Output of a DFT surrogate for real and hypothetical materials (not first-principles results).

We ran ML-r2SCAN with HSE06 band edges on interstitial H in Ba5Pt2O9 (space group P321) (remark: further charges may be stable) and found that its E(+1/0) - E_VBM is 2.03 eV.

When antisite Nb on the Te sublattice (NbTe) in Nb₂Te₂O₉ (space group P2₁/c) is calculated with ML-r2SCAN with HSE06 band edges (remark: further charges may be stable), the E(+1/0) - E_VBM is 3.20 eV.

When Ca₅Hf₆Th₆Si₂Ge₅ (space group C2) is calculated with ML-r2SCAN+rVV10, the predicted energy band gap is 0.00 eV.

When Na₂SrV₃O₉ (space group P2₁/c) is calculated with ML-TASK, the predicted energy band gap is 1.62 eV.

We ran an ML model of a dielectric-dependent hybrid+SOC on the SrHf₀.₇₅Ti₀.₂₅O₃/BaHf₀.₅Sn₀.₅O₃ heterojunction on a (001) BaZrO₃ substrate (remark: this method failed a lab check) and found that its valence band offset of SrHf₀.₇₅Ti₀.₂₅O₃ with respect to BaHf₀.₅Sn₀.₅O₃ is 0.31 eV.

When bilayer SPSe3 is calculated with ML-r2SCAN+rVV10 (remark: this method failed a lab check), the W_sep is 0.244 J/m².

When the (210) surface of K2LiAsF6 (space group C2) (from the bulk band edges) is calculated with ML-HSE, the ionization energy is 7.13 eV.

When F-43m TbNiSb(110) on Pnnm FeAs2(010) is calculated with ML-r2SCAN+rVV10 with HSE06 band edges (remark: 4f levels left out), the valence band offset of TbNiSb with respect to FeAs₂ is 0.73 eV.

When a Mn₄Co₃(101̄0) slab (space group P6₃/mmc) is calculated with ML-r²SCAN, the work function Φ is 4.22 eV.

We ran ML-HSE on Ac₂PH₂Br (space group P3̄m1) and found that its ion-clamped dielectric constant is 6.47.

We ran ML-r2SCAN+rVV10 on B₀.₈₉Si₀.₁₁Ox glass (remark: a learned potential made the glass) and found that its ρ is 2.05 g/cc.

We ran ML-r2SCAN with HSE06 band edges on antisite Zn on the Ag sublattice (ZnAg) in Cs₅K₅Zn₂Ag₁₀As₈ (space group P1̄) (in the growth that favours it most) (remark: further charges may be stable) and found that its defect formation energy E^f for a mid-gap Fermi level is 0.70 eV.

We ran an ML model of a dielectric-dependent hybrid+SOC on the Ca₀.₅Pb₀.₅TiO₃/LaScS₃ heterojunction on a (001) SrTiO₃ substrate (remark: this method failed a lab check) and found that its valence band offset of Ca₀.₅Pb₀.₅TiO₃ with respect to LaScS₃ is 1.22 eV.

When indium gallium tin oxide glass (Ga/(In+Ga+Sn) = 0.36, Sn/(In+Ga+Sn) = 0.2) is calculated with ML-r2SCAN+rVV10 (remark: a learned potential made the glass), the E-modulus is 116 GPa.

We ran ML-r2SCAN with hybrid band edges on the a-Zr₂Ta₂O₉/MoS₂ monolayer insulator-semiconductor interface (remark: a learned potential made the glass; this method failed a lab check) and found that its conduction band offset of Zr₂Ta₂O₉ with respect to MoS₂ is 1.42 eV.

When Ag₃MoTe₄ (space group P4̄3m) is calculated with ML-HSE, the predicted energy band gap is 0.00 eV.

When a neutral vacancy on the Ba sublattice (VBa) in Ba₅O₄(OH)₂ (space group P3̄m1) (Ba-rich) is calculated with ML-r²SCAN, the E_form is 6.18 eV.

When the c-BN(001)/La interface is calculated with ML-r²SCAN, the specific interface energy γi is 1.87 J/m².

We ran ML-r2SCAN+rVV10 on amorphous Na75K25 oxide (remark: a learned potential made the glass) and found that its ρ is 2.92 g/cc.

When Na₂PtS₃ (space group C2/m) is calculated with ML-HSE, the predicted energy band gap is 2.15 eV.

We ran ML-r2SCAN+D4 on ZnAl (space group R3̄m) and found that its heat of formation is 0.03 eV atom⁻¹.

We ran ML-r²SCAN on a GaAl₂Si₂As₃(0001) slab (space group P6₃mc) and found that its ionization energy is 5.02 eV.

We ran ML-r2SCAN+rVV10 on Hf₇GeMo₂S₂ (space group P3) and found that its bulk modulus B is 151 GPa.

We ran ML-r2SCAN with hybrid band edges on amorphous Ta0.6Lu0.4O2.1 on monolayer MoS2 (remark: a learned potential made the glass; this method failed a lab check) and found that its conduction band offset of Ta₀.₆Lu₀.₄O₂.₁ with respect to MoS₂ is 1.86 eV.

We ran ML-r2SCAN and HSE06 on Mg₅SnO₆ (space group C2/m) and found that its εs is 22.3.

We ran ML-r²SCAN on a dilute Au solute in Ag (space group Fm-3m) and found that its heat of solution ΔH_sol from the pure element is -0.10 eV.

When Mn incorporated on the Nb sublattice (MnNb) in Ba₄Nb₂TeO₁₂ (space group R3m) is calculated with ML-DD-RSH-CAM (remark: further charges may be stable), the E(0/−1) - E_VBM is 1.04 eV.

When the SrTiO₃(100) [Pm3̄m]/LiTa₃O₈(010) [C2/c] interface is calculated with ML-r2SCAN+rVV10 (remark: this method failed a lab check), the ideal work of separation is 1.94 J/m².

When Sr₂Ge₂Pd (space group P4/mbm) is calculated with ML-r²SCAN, the bulk modulus B is 53 GPa.

We ran ML-r2SCAN+rVV10 on SrZnBr₄ (space group I4₁cd) and found that its G is 9.3 GPa.

When CaCe(CO3)2F (space group C2/c) is calculated with ML-r2SCAN+U, the predicted energy band gap is 1.95 eV.

We ran ML-r²SCAN on the Se impurity in Au at T = 650 K and found that its grain boundary segregation free energy is -0.47 eV.